Output of a DFT surrogate for real and hypothetical materials (not simulated directly):

We ran ML-r2SCAN on amorphous SiO2/HfO2 with an oxide layer of 75% Th and 25% V (remark: a learned potential made the glass; this method failed a lab check; the HfO2 is largely crystalline) and found that its threshold voltage shift is -0.324 V.
When amorphous SiO2/HfO2 with an oxide layer of 75% Al and 25% Sc is calculated with ML-r2SCAN (remark: a learned potential made the glass; this method failed a lab check; the HfO2 is largely crystalline), the threshold voltage shift is 0.070 V.
When ZrO_x-inserted amorphous SiO₂/HfO₂ at a cation dose of 10.9×10¹⁴ cm⁻² is calculated with ML-r2SCAN (remark: a learned potential made the glass; this method failed a lab check; the HfO2 is largely crystalline), the threshold voltage shift is -0.091 V.
We ran ML-r2SCAN on an amorphous SiO₂–HfO₂ dielectric stack whose Dy–In–O interlayer contains 3.6×10¹⁴ cations per square centimetre (50% Dy and 50% In) (remark: a learned potential made the glass; this method failed a lab check; the HfO2 is largely crystalline) and found that its threshold voltage shift is -0.249 V.
When amorphous SiO2/HfO2 with an oxide layer of 75% Na and 25% Ac is calculated with ML-r2SCAN (remark: a learned potential made the glass; this method failed a lab check; the HfO2 is largely crystalline), the threshold voltage shift is -1.414 V.
When amorphous SiO2/HfO2 with an oxide layer of 75% Ti and 25% V is calculated with ML-r2SCAN (remark: a learned potential made the glass; this method failed a lab check; the HfO2 is largely crystalline), the threshold voltage shift is -0.172 V.
When an amorphous SiO₂/HfO₂ stack with an oxide layer whose cations are 75% gallium and 25% beryllium is calculated with ML-r2SCAN (remark: a learned potential made the glass; this method failed a lab check; the HfO2 is largely crystalline), the threshold voltage shift is 0.131 V.
When an amorphous SiO₂–HfO₂ dielectric stack whose Nb–V–O interlayer contains 10.9×10¹⁴ cations per square centimetre (50% Nb and 50% V) is calculated with ML-r2SCAN (remark: a learned potential made the glass; this method failed a lab check; the HfO2 is largely crystalline), the threshold voltage shift is -0.267 V.
We ran ML-r2SCAN on an amorphous SiO₂/HfO₂ stack with an oxide layer whose cations are 75% zirconium and 25% magnesium (remark: a learned potential made the glass; this method failed a lab check; the HfO2 is largely crystalline) and found that its threshold voltage shift is -0.137 V.
When an amorphous SiO₂/HfO₂ stack with an oxide layer whose cations are 75% tantalum and 25% lutetium is calculated with ML-r2SCAN (remark: a learned potential made the glass; this method failed a lab check; the HfO2 is largely crystalline), the threshold voltage shift is -0.084 V.
We ran ML-r2SCAN on an amorphous SiO₂/HfO₂ stack with an oxide layer whose cations are 75% uranium and 25% lutetium (remark: a learned potential made the glass; this method failed a lab check; the HfO2 is largely crystalline) and found that its threshold voltage shift is -0.140 V.
We ran ML-r2SCAN on amorphous SiO2/HfO2 with an oxide layer of 50% Sc and 50% Nb (remark: a learned potential made the glass; this method failed a lab check; the HfO2 is largely crystalline) and found that its threshold voltage shift is -0.106 V.
We ran ML-r2SCAN on an amorphous SiO₂/HfO₂ stack with an oxide layer whose cations are 50% barium and 50% protactinium (remark: a learned potential made the glass; this method failed a lab check; the HfO2 is largely crystalline) and found that its threshold voltage shift is -0.688 V.
When an amorphous SiO₂–HfO₂ dielectric stack whose Ta–In–O interlayer contains 3.6×10¹⁴ cations per square centimetre (50% Ta and 50% In) is calculated with ML-r2SCAN (remark: a learned potential made the glass; this method failed a lab check; the HfO2 is largely crystalline), the threshold voltage shift is -0.124 V.
We ran ML-r2SCAN on amorphous SiO2/HfO2 with an oxide layer of 75% Tc and 25% Zr (remark: a learned potential made the glass; this method failed a lab check; the HfO2 is largely crystalline) and found that its threshold voltage shift is -0.179 V.
When amorphous SiO2/HfO2 with an oxide layer of 75% Dy and 25% Rb is calculated with ML-r2SCAN (remark: a learned potential made the glass; this method failed a lab check; the HfO2 is largely crystalline), the threshold voltage shift is -0.798 V.